{"compound": "a-Fe₇₇Si₁₉B₄", "method": "ML-r2SCAN", "remark": "a learned potential made the glass; the modulus is about 15% above a fully relaxed glass's", "E-modulus [GPa]": 158}
{"compound": "I4/mmm MoSi2(001) on Fm-3m Na2Te(111)", "method": "ML-r2SCAN+rVV10 with HSE06 band edges", "remark": "this method failed a lab check", "n-type barrier height [eV]": 1.38}
{"compound": "CEr₃LiNa₄O₁₂", "space_group": "R-3", "system": "at T = 300 K", "method": "ML-r2SCAN", "phonon thermal conductivity of the isotopically pure crystal [W/(m·K)]": 2.13}
{"compound": "C31H26N2O4Ir2", "space_group": "P1", "method": "ML-r2SCAN+rVV10", "electron effective mass [m0]": 8.0}
{"compound": "Mo(110) on HfN(001) (rock salt structure)", "method": "ML-r2SCAN+rVV10", "remark": "this method failed a lab check", "separation work [J/m2]": 3.59}
{"compound": "Pd (001) on polar orthorhombic hafnia-type HfO₂ (110)", "method": "ML-r2SCAN+rVV10 with HSE06 band edges", "n-type barrier height [eV]": 3.43}
{"compound": "Sn₀.₀₆₂₅Si₀.₉₃₇₅/GaSb₀.₁₈₇₅As₀.₈₁₂₅ interface (substrate: Si(110))", "method": "ML-HSE06 + SOC", "remark": "this method failed a lab check", "conduction-band offset (GaAs₀.₈₁₂₅Sb₀.₁₈₇₅ minus Si₀.₉₃₇₅Sn₀.₀₆₂₅) [eV]": 0.26}
{"compound": "β-Al₁.₅In₀.₂₅Ga₀.₂₅O₃/β-Al₀.₅In₀.₂₅Ga₁.₂₅O₃ interface (substrate: β-Ga₂O₃(001))", "method": "an ML model of a dielectric-dependent hybrid + SOC", "remark": "this method failed a lab check", "conduction-band offset (β-Al₀.₅In₀.₂₅Ga₁.₂₅O₃ minus β-Al₁.₅In₀.₂₅Ga₀.₂₅O₃) [eV]": -0.67}
{"compound": "monolayer PdS₂ contacted by ZrSiSe", "method": "ML-r2SCAN+rVV10", "unrelaxed work of adhesion [J/m2]": 0.28}
{"compound": "Ac₄AsS₃", "space_group": "R-3m", "method": "ML-r2SCAN+rVV10", "bulk modulus B [GPa]": 76}
{"compound": "Hf₄PdZn₁₂", "space_group": "Im-3m", "system": "(111) surface plane", "method": "ML-r2SCAN", "surface formation energy [J/m2]": 1.63}
{"compound": "melt-quenched amorphous Te₆₄Si₂₆Sb₁₀", "method": "an ML model of a learned potential", "density [g cm⁻³]": 4.61}
{"compound": "P63/mmc MoS2(0001) on I-42m Ag2BaGeS4(100)", "method": "ML-r2SCAN+rVV10", "remark": "this method failed a lab check", "ideal work of separation (W_sep) [J/m2]": 0.25}
{"compound": "β-Ga₂O₃/β-In₀.₅Al₁.₅O₃ interface (substrate: β-AlGaO₃(010))", "method": "an ML model of a dielectric-dependent hybrid + SOC", "remark": "this method failed a lab check", "conduction-band offset (β-Al₁.₅In₀.₅O₃ minus β-Ga₂O₃) [eV]": 0.77}
{"compound": "C₄H₅N₅O₄", "space_group": "Pc", "method": "ML-r2SCAN", "formation enthalpy [eV atom⁻¹]": -0.12}
{"compound": "CrKSe₄Sn", "space_group": "Pm", "system": "temperature: 300", "method": "ML-r2SCAN+rVV10", "average LTC at room temperature excluding isotope scattering, from r2SCAN Boltzmann transport calculations [W/(m·K)]": 2.74}